# A fitted model's guesses for possibly hypothetical materials (not calculations)

PdMn2Ta3 in P4/mmm / ML-DFT-r2SCAN / permittivity at 633 nm (ε1) 8
AgRh2Nb3 in P4/mmm / ML-DFT-r2SCAN / cohesive energy 5.7 eV/atom